ML-r²SCAN+rVV10 gives P42/nmc HfO2(001) on R-3c AlF3(01-12) (remark: this method failed a lab check) a work of separation of 1.4 J/m².
ML-r²SCAN+rVV10 predicts that K4GeTe6 (P21/c) has a hole mass of 1.8 m0.
ML-DFT (r2SCAN) gives RbAlAsH (P6₃mc) a hole mass of 1.0 m0.
ML-r²SCAN+rVV10 with HSE06 band edges gives rhombohedral ZnSnF₆(011̄2) with a rhombohedral Sb₂Te₂Se(0001) overlayer a barrier height for holes going from the film to the substrate of 6.2 eV.